Machine-learning estimates, not calculations

| Crystal | Space group | Case | Theory | Remark | Result |
|---|---|---|---|---|---|
| o-HfO2 | Pca21 | tantalum incorporated on the hafnium sublattice adjacent to arsenic incorporated on the hafnium sublattice (TaHf–AsHf) | ML-predicted HSE | shallow levels aren't counted | E(3−/2−) - E_VBM 5 eV |
| ordered Hf0.5Zr0.5O2 | Pc | oxygen vacancy defect adjacent to iron incorporated on the zirconium sublattice (VO–FeZr), long-range-ordered alloy | ML-predicted HSE | shallow levels aren't counted | E(3−/2−) - E_VBM 5.14 eV |
| rutile GeO2 | P42/mnm | vanadium at an interstitial site adjacent to silicon incorporated on the germanium sublattice | ML-predicted HSE | shallow levels aren't counted | E(0/+) - E_VBM 3.49 eV |
| rutile TiO2 | P42/mnm | vanadium at an interstitial site adjacent to aluminum incorporated on the titanium sublattice | surrogate HSE | shallow levels aren't counted | E(−/0) - E_VBM 3.05 eV |
| wurtzite ZnO | P63mc | tin incorporated on the zinc sublattice adjacent to beryllium incorporated on the zinc sublattice (SnZn–BeZn) | estimated HSE | shallow levels aren't counted | E(+/2+) - E_VBM 2.31 eV |
| molybdenite (MoS2) | P63/mmc | germanium incorporated on the molybdenum sublattice adjacent to aluminum incorporated on the molybdenum sublattice (GeMo–AlMo) | ML-estimated HSE | shallow levels aren't counted | E(3−/2−) - E_VBM 0.87 eV |
| ZnGaInO4 | P2/m | tellurium incorporated on the oxygen sublattice adjacent to tin incorporated on the zinc sublattice (TeO–SnZn), long-range-ordered alloy | ML-estimated HSE | shallow levels aren't counted | E(2+/4+) - E_VBM 0.43 eV |
| monoclinic ZrO2 | P21/c | P on O's site next to interstitial Li | ML-predicted HSE | shallow levels aren't counted | E(4+/6+) - E_VBM 2.1 eV |
| hexagonal GaN | - | magnesium incorporated on the gallium sublattice adjacent to potassium incorporated on the gallium sublattice (MgGa–KGa) | ML-estimated HSE | shallow levels aren't counted | E(0/+) - E_VBM 0.42 eV |
| α-quartz SiO2 | - | lithium at an interstitial site adjacent to aluminum incorporated on the silicon sublattice (Li(i)–Al(Si)) | ML-HSE | shallow levels aren't counted | E(0/+) - E_VBM 0.31 eV |
| α-Al2O3 | R-3c | sodium at an interstitial site adjacent to antimony incorporated on the aluminum sublattice (Na(i)–Sb(Al)) | surrogate HSE | shallow levels aren't counted | E(+/3+) - E_VBM 4.06 eV |
| rhombohedral LaAlO3 | R-3c | N on O's site next to Y on Al's site | ML-estimated HSE | shallow levels aren't counted | E(4+/5+) - E_VBM 0.26 eV |
| beta-Ga2O3 | - | tellurium incorporated on the oxygen sublattice adjacent to molybdenum incorporated on the gallium sublattice (TeO–MoGa) | ML-predicted HSE | shallow levels aren't counted | E(5+/7+) - E_VBM 0.26 eV |
| 4H-SiC | P63mc | B on Si's site next to Se on Si's site | estimated HSE | shallow levels aren't counted | E(0/+) - E_VBM 2.36 eV |